Compound & Symmetry & System & Theory & Remark & Result \\
\hline
C2/c BiVO4(010) on Fm-3m NaCl(100) & - & - & ML-r2SCAN+rVV10 with HSE06 band edges & - & valence-band offset (BiVO4 minus NaCl) 0.4 eV \\
Fe2RhIrO6 & P2_1/c & - & ML-PBEsol+U & without LO-TO splitting & highest Γ-point phonon frequency 653 1/cm \\
Y2PtSn & P21 & - & ML-r²SCAN & - & estimated VBM–CBM gap 0.0 eV \\
Rb3K3PbBr8 & R-3m & - & ML-r2SCAN+rVV10 & - & effective hole mass 8 mₑ \\
Ca2P2S6 & R-3 & - & ML-HSE & - & estimated VBM–CBM gap 3.9 eV \\
amorphous SrO-La2O3-SiO2 (30.6 mol% SiO2 and 17.6 mol% La2O3, balance SrO) & - & - & an ML model of a learned potential & - & ρ 4.6 g/cm^3 \\
monolayer phosphorene on Pd(111) & - & - & ML-r2SCAN+rVV10 & - & energy per unit area to separate the interface into unrelaxed slabs 2.8 J/m2 \\
YbIr2 & Cmcm & (010) surface & ML-RPBE & - & energy of hydrogen adsorption with the revised Perdew–Burke–Ernzerhof (RPBE) functional -0.6 eV \\
RbF2AsS10 & Pc & - & ML-HSEsol & - & ε_∞ 3.8 \\
BaGeAs2S5 & P1 & - & ML-HSE & - & estimated VBM–CBM gap 2.2 eV \\
Na2MgCrF7 & Imma & - & ML-r2SCAN+U & without LO-TO splitting & highest Γ-point phonon frequency 625 1/cm \\
Fr3Ca2Cl7 & I4/mmm & (102) surface & ML-r2SCAN+rVV10 & - & ionization energy 6.3 eV \\
BeCr3NiP3Rh & P-6m2 & - & ML-r²SCAN & - & formation energy -0.5 eV/atom \\
zinc sulfide & P6_3mc & (0001) surface & ML-r2SCAN+rVV10 & - & ionization energy 6.3 eV \\
CdBiSb & P3m1 & - & ML-r²SCAN & - & intrinsic resistivity at 300 K 30 uOhm cm \\
Ba3AgPO6 & R-3c & - & ML-HSE & - & estimated VBM–CBM gap 3.8 eV \\